{"formula": "Mn", "sg": "Im-3m", "case": "dilute Hf solute", "xc": "ML-DFT (r2SCAN)", "heat of solution with respect to the pure elemental solute [eV]": 0.14}